Within ML-HSE06 + SOC, the AlAs0.4375Sb0.5625–In0.4375Al0.5625As0.75Sb0.25 heterointerface on a (001) InP substrate (remark: this method failed a lab check) is found to have a valence-band edge of AlAs0.4375Sb0.5625 above that of In0.4375Al0.5625As0.75Sb0.25 of -0.01 eV.
Within ML-HSE06 + SOC, MgS0.8125Te0.1875/In0.25Al0.75As on InP(001) (remark: this method failed a lab check) is found to have a valence-band edge of MgS0.8125Te0.1875 above that of In0.25Al0.75As of -1.20 eV.
Within ML-HSE06 + SOC, the In0.3125Ga0.6875As0.3125Sb0.6875–In0.25Ga0.75As0.375Sb0.625 heterointerface on a (001) InAs substrate (remark: this method failed a lab check) is found to have a valence-band edge of In0.3125Ga0.6875As0.3125Sb0.6875 above that of In0.25Ga0.75As0.375Sb0.625 of 0.03 eV.
the ZnS0.1875Se0.8125–In0.25Al0.75As heterointerface on a (001) InAs substrate was studied in ML-HSE06 + SOC (remark: this method failed a lab check), where its valence-band edge of ZnS0.1875Se0.8125 above that of In0.25Al0.75As equals -0.44 eV.
the GaAs–Al0.4375Ga0.5625Sb heterointerface on a (001) InAs0.25P0.75 substrate was studied in ML-HSE06 + SOC (remark: this method failed a lab check), where its valence-band edge of GaAs above that of Al0.4375Ga0.5625Sb equals -0.39 eV.
Within ML-HSE06 + SOC, the In0.75Ga0.25As–MgSe0.75Te0.25 heterointerface on a (001) InP substrate (remark: this method failed a lab check) is found to have a valence-band edge of In0.75Ga0.25As above that of MgSe0.75Te0.25 of 1.15 eV.
Within ML-HSE06 + SOC, the In0.25Al0.125Ga0.625As–In0.3125Al0.25Ga0.4375As0.75Sb0.25 heterointerface on a (001) InP substrate (remark: this method failed a lab check) is found to have a valence-band edge of In0.25Al0.125Ga0.625As above that of In0.3125Al0.25Ga0.4375As0.75Sb0.25 of -0.14 eV.
Within ML-HSE06 + SOC, the In0.625Al0.0625Ga0.3125P–GaAs heterointerface on a (001) GaSb substrate (remark: this method failed a lab check) is found to have a valence-band edge of In0.625Al0.0625Ga0.3125P above that of GaAs of -0.44 eV.
Within ML-HSE06 + SOC, the In0.0625Al0.1875Ga0.75As–AlAs0.375Sb0.625 heterointerface on a (001) AlAs substrate (remark: this method failed a lab check) is found to have a valence-band edge of In0.0625Al0.1875Ga0.75As above that of AlAs0.375Sb0.625 of -0.46 eV.
the Zn0.0625Cd0.9375Te–CdTe heterointerface on a (001) CdTe substrate was studied in ML-HSE06 + SOC (remark: this method failed a lab check), where its valence-band edge of Zn0.0625Cd0.9375Te above that of CdTe equals 0.01 eV.
the In0.9375Al0.0625As0.875Sb0.125–Al0.9375Ga0.0625Sb heterointerface on a (001) GaP substrate was studied in ML-HSE06 + SOC (remark: this method failed a lab check), where its valence-band edge of In0.9375Al0.0625As0.875Sb0.125 above that of Al0.9375Ga0.0625Sb equals -0.23 eV.
the GaAs0.125Sb0.875–AlP heterointerface on a (001) In0.25Al0.75Sb substrate was studied in ML-HSE06 + SOC (remark: this method failed a lab check), where its valence-band edge of GaAs0.125Sb0.875 above that of AlP equals 0.88 eV.